Rough figures, taken from calculations and perturbed at random.

Evaluating the n-type barrier height for Pm3̄m TbHg (111) on a P6₃/m Ca₅P₃O₁₂F (0001) substrate (remark: this method failed a lab check: a barrier's change between two metals on one substrate; 4f levels left out) with approximate r2SCAN+rVV10 with HSE06 band edges gives 2.62 eV.
The table lists the approximate DFT-HSE06 3D migration barrier for interstitial Al (Alᵢ) diffusion in Ge (Fd3̄m, #227, diamond-cubic, q=+1) as 1.05 eV.
The approximate DFT-r2SCAN prediction for the Arrhenius activation energy for diffusion of vacancy-assisted diffusion of substitutional Mn on Co sites in Co (P6₃/mmc, #194, hcp) is about 2.4 eV.
For 1L-HfS₂/1L-Bi₂Te₂Se, the conduction band offset of HfS₂ with respect to Bi₂Te₂Se at the approximate r2SCAN+rVV10 with HSE06 band edges level of theory is about 0.39 eV.
This section concerns 1L-PbFI/1L-WSi₂N₄ (remark: this method failed a lab check: barrier for holes), whose valence band offset of WSi₂N₄ with respect to PbFI in approximate r2SCAN+rVV10 with HSE06 band edges is about 1.48 eV.
Using approximate r2SCAN with HSE06 band edges, we find that the p-type barrier height for a TiB contact on Ge (111) (remark: this method failed its lab check) is 0.31 eV.
The table lists the approximate DFT-HSE06 complex binding energy for neutral pair from neutral constituents (positive if bound) for a vacancy–F defect pair (Vac_Hf–F_O) in ordered Hf₀.₅Zr₀.₅O₂ (Pc, #7, chemically ordered alloy) (remark: the host may rearrange around F_O–v_Hf(0); F_O–v_Hf can rearrange into a lower defect; v_Hf(0) can rearrange into a lower defect; the host may rearrange around v_Hf(0); v_Hf can rearrange into a lower defect) as about 4.5 eV.
Entry for a Ti–In defect pair (Ti_Hf–In_Hf) in monoclinic HfO₂ (P2₁/c, #14): approximate DFT-HSE06 complex binding energy for In_Hf⁰ + Ti_Hf⁰ ⇌ (In_Hf-Ti_Hf)⁰ (positive if bound) = about 0.5 eV.
[approximate DFT-r2SCAN] The energy of segregation to the interface from within In₀.₅Al₀.₅P for Be substituting for Al, Ga or In at the In₀.₅Al₀.₅P/In₀.₅Ga₀.₅P(001) interface (0.78×10¹⁴/cm²) is -0.2 eV.
Next is the MgSe/MgS₁₋ₓTeₓ (x = 0.4375) heterojunction, coherently strained to (110)-oriented InP, where approximate HSE06+SOC puts the conduction band offset of MgS₀.₅₆₂₅Te₀.₄₃₇₅ with respect to MgSe at about 0.06 eV.
With the approximate DFT-r2SCAN functional, the E(impurity in Si₀.₅Ge₀.₅) − E(impurity in Ge) for substitutional S on Ge or Si sites at the Si₀.₅Ge₀.₅/Ge(001) interface (1.55×10¹⁴/cm²) (remark: the alloy is an ordered stand-in) works out to about -0.26 eV.
The predicted conduction band offset of Te₃SeO₈ with respect to AlN for a P1̄ Te₃SeO₈ (001)/P6₃mc AlN (101̄0) heterostructure, using approximate r2SCAN+rVV10 with HSE06 band edges, is -2.1 eV.
